Surrogate-model predictions

Task: estimate the surrogate r2SCAN+rVV10 result for Cmcm CaTi₂O₄(021) deposited on I4/m Nb₅Te₄(110).
Answer: W_sep 1.7 J m-2

Q: What does surrogate r2SCAN+rVV10 give for Fm-3m Au(110) deposited on I-42d CuInS₂(101) (remark: this method failed a lab check: work of separation)?
A: The W_sep is 1.3 J m-2.

Task: estimate the surrogate r2SCAN+rVV10 result for Pnnm NiSb₂(010) deposited on Pm-3m KZnF₃(100) (remark: this method failed a lab check: work of separation).
Answer: W_sep 0.4 J m-2

Task: estimate the surrogate r2SCAN+rVV10 result for Pna2₁ ZnSiN₂(010) deposited on F-43m BAs(110).
Answer: W_sep 1.9 J m-2

Task: estimate the surrogate r2SCAN+rVV10 result for I4₁/amd Sn(110) deposited on Cmce KO(111) (remark: this method failed a lab check: work of separation).
Answer: W_sep 0.4 J m-2

Task: estimate the surrogate r2SCAN+rVV10 result for the interface between Li(110) and ZrSi₂(001) (C49 structure) (remark: this method has passed no lab check, and failed one on pairs that react).
Answer: W_sep 1.9 J m-2

Task: estimate the surrogate r2SCAN+rVV10 result for P-3m1 MgI₂(0001) deposited on P-3m1 Mg₃Sb₂(10-11).
Answer: W_sep 0.2 J m-2

Q: What does surrogate r2SCAN+rVV10 give for P6₃/mmc Hf₃Al₃C₅(0001) deposited on Pm-3m Ti₃AlN(110)?
A: The W_sep is 3.5 J m-2.

Task: estimate the surrogate r2SCAN+rVV10 result for Pn-3m Cu₂O(110) deposited on Cmc2₁ BaMgF₄(010).
Answer: W_sep 0.8 J m-2

Task: estimate the surrogate r2SCAN+rVV10 result for Cmcm HfSi₂(010) deposited on Cmcm La₃TaO₇(001) (remark: this method failed a lab check: work of separation).
Answer: W_sep 2.4 J m-2

Task: estimate the surrogate r2SCAN+rVV10 result for Fm-3m KH(110) deposited on R-3c LaAlO₃(01-12).
Answer: W_sep 1.1 J m-2

Q: What does surrogate r2SCAN+rVV10 give for Fm-3m Au(111) deposited on Fm-3m Ar(100) (remark: this method failed a lab check: work of separation)?
A: The W_sep is 0.2 J m-2.

Q: What does surrogate r2SCAN+rVV10 give for Fd-3m LiGa(111) deposited on Fd-3m Si(100) (remark: this method failed a lab check: work of separation)?
A: The W_sep is 1.7 J m-2.

Q: What does surrogate r2SCAN+rVV10 give for I4/mcm Hf₂Ge(112) deposited on R-3m Ba₃Nb₂O₈(0001) (remark: this method failed a lab check: work of separation)?
A: The W_sep is 1 J m-2.

Q: What does surrogate r2SCAN+rVV10 give for Pbca HfO₂(010) deposited on P2/c InTaO₄(010)?
A: The W_sep is 2.9 J m-2.

Task: estimate the surrogate r2SCAN+rVV10 result for Cmcm Pd₃Te₂(010) deposited on Fm-3m Ir(110).
Answer: W_sep 3.6 J m-2

Q: What does surrogate r2SCAN+rVV10 give for Li(110) on Si-ended CoSi(111) (FeSi structure) (remark: this method has passed no lab check, and failed one on pairs that react)?
A: The W_sep is 2.6 J m-2.

Task: estimate the surrogate r2SCAN+rVV10 result for the interface between Ga(010) and LiTaO₃(10−10) (lithium niobate structure) (remark: this method failed a lab check: a work of adhesion's change between two substrates).
Answer: W_sep 0.7 J m-2

Q: What does surrogate r2SCAN+rVV10 give for Pmc2₁ AlInN₂(010) [wurtzite (10-10)] deposited on I-42m NiSi₃P₄(100)?
A: The W_sep is 1.4 J m-2.

Task: estimate the surrogate r2SCAN+rVV10 result for P6322 Ni3N(0001) on Im-3m W(111).
Answer: W_sep 5 J m-2

Task: estimate the surrogate r2SCAN+rVV10 result for P-62m Pd2Si(11-21) on Pnma Co2Si(001).
Answer: W_sep 3.4 J m-2

Task: estimate the surrogate r2SCAN+rVV10 result for P63/mmc Ru(0001) on P42/mnm Ti2N(111).
Answer: W_sep 4.8 J m-2

Task: estimate the surrogate r2SCAN+rVV10 result for Fd-3m LuRh₂(100) deposited on I4/mcm Nb₅Si₃(100).
Answer: W_sep 4.3 J m-2

Task: estimate the surrogate r2SCAN+rVV10 result for Fm-3m Cu(111) on P4/nmm CaHBr(001) (remark: this method failed a lab check: work of separation).
Answer: W_sep 0.3 J m-2

Q: What does surrogate r2SCAN+rVV10 give for Fm-3m Mg₂Sn(110) deposited on F-43m SiGe(110)?
A: The W_sep is 1.4 J m-2.

Q: What does surrogate r2SCAN+rVV10 give for Fddd TiGe2(111) on R3m ZrCl2(0001) (remark: this method failed a lab check: work of separation)?
A: The W_sep is 0.3 J m-2.

Task: estimate the surrogate r2SCAN+rVV10 result for P4/nmm SrHCl(001) on Fm-3m LiI(100).
Answer: W_sep 0.6 J m-2

Task: estimate the surrogate r2SCAN+rVV10 result for P4/nmm PbClF(001) deposited on P4/nmm PrOI(001).
Answer: W_sep 0.3 J m-2

Q: What does surrogate r2SCAN+rVV10 give for P4₁32 Mo₃Al₂C(100) deposited on Pm-3m ZrRh₃(111)?
A: The W_sep is 4.6 J m-2.

Task: estimate the surrogate r2SCAN+rVV10 result for R-3m PdCoO₂(0001) deposited on P6₃/mmc Al₅C₃N(0001) (remark: this method failed a lab check: work of separation).
Answer: W_sep 3.4 J m-2

Q: What does surrogate r2SCAN+rVV10 give for Pm-3m Sc3InN(110) on I4/mmm Sm2O2Te(103) (remark: this method failed a lab check: work of separation)?
A: The W_sep is 1.7 J m-2.

Task: estimate the surrogate r2SCAN+rVV10 result for P4/mmm TiAl(001) on Fm-3m CeO2(111) (remark: this method failed a lab check: work of separation).
Answer: W_sep 3.2 J m-2